Surrogate-model predictions

Formula  Theory  Remark  Result
tetragonal YSi₂(001)/Sr₃P₂O₈(0001)  ML-r2SCAN+rVV10  this method failed a lab check: work of separation  work of interfacial separation 0.43 J m⁻²
Ba(110) on Si-terminated X1 oxyorthosilicate-type La₂SiO₅(010)  ML-r2SCAN+rVV10  this method failed a lab check: a work of adhesion's change between two substrates  work of separation (WoS) 0.88 J m⁻²
TiAl₃(112)/Mo₅Si₃(101)  ML-r2SCAN+rVV10  -  work of interfacial separation 3.78 J m⁻²
Pbam Y4C5(010) on R-3m Sb(0001)  ML-r2SCAN+rVV10  -  work of interfacial separation 1.3 J m⁻²